ML estimates for known or invented materials.

Task: estimate the ML-r2SCAN+rVV10 with HSE06 band edges result for Ca-terminated CaTiO<sub>3</sub>(010) (orthorhombic perovskite structure) with a Pt(001) overlayer.
Answer: Schottky barrier to the conduction band 1.53 eV

Task: estimate the ML-r²SCAN result for the Ta<sub>3</sub>Ir/a-Al<sub>2</sub>O<sub>3</sub> interface (remark: a learned potential made the glass; this method failed a lab check).
Answer: effective metal work function 3.94 eV

Q: What does ML-r2SCAN+rVV10 with HSE06 band edges give for the Sb<sub>2</sub>Se<sub>3</sub>(100) (Pnma)/BeO(10-10) (P6<sub>3</sub>mc) heterojunction?
A: The valence-band edge of Sb<sub>2</sub>Se<sub>3</sub> above that of BeO is 2.86 eV.

Task: estimate the ML-r²SCAN result for ThTi23GaSi10Ge9 in Imm2.
Answer: E<sub>f</sub> -0.75 eV per atom

Q: What does an ML model of a dielectric-dependent hybrid + spin-orbit coupling give for LaAl0.5Sc0.5O3/Sr0.5Pb0.5SnO3 on SrTiO3(001) (remark: this method failed a lab check)?
A: The conduction-band edge of Sr<sub>0.5</sub>Pb<sub>0.5</sub>SnO<sub>3</sub> above that of LaAl<sub>0.5</sub>Sc<sub>0.5</sub>O<sub>3</sub> is -2.50 eV.

Q: What does ML-r2SCAN+rVV10 give for ZrHgAg<sub>2</sub>Se<sub>4</sub> in Pmn2<sub>1</sub>?
A: The shear modulus G is 8.9 GPa.

Task: estimate the ML-r2SCAN+rVV10 with HSE06 band edges result for Fe on Ga's site in In3GaAs4 in P-43m (in the growth that favours it most) (remark: further charges may be stable).
Answer: midgap formation energy 1.00 eV

Task: estimate the ML-r²SCAN result for In<sub>2</sub>ZnNi<sub>2</sub>RhFe<sub>3</sub> in Amm2.
Answer: bulk modulus B 144 GPa

Task: estimate the ML-r²SCAN result for Au<sub>4</sub>Ru<sub>3</sub>Zn<sub>4</sub>Nb<sub>4</sub>Mn in Pmmm.
Answer: E<sub>f</sub> -0.24 eV per atom

Q: What does ML-r²SCAN give for CeLiTe<sub>2</sub> in P-3m1 (temperature: 300 K)?
A: The κ<sub>lat</sub> without phonon-isotope scattering is 2.58 W/(m K).

Task: estimate the ML-r2SCAN+rVV10 result for bilayer Na<sub>2</sub>Zr(OH)<sub>6</sub> (remark: this method failed a lab check).
Answer: energy per unit area required to separate the layers 0.453 J/m^2

Task: estimate the ML-r2SCAN with HSE06 band edges result for Bi on the Gd site (Bi<sub>Gd</sub>) in BiGdSr<sub>4</sub>O<sub>8</sub> in P2/m (remark: further charges may be stable).
Answer: acceptor level (-/0) above E<sub>v</sub> 2.85 eV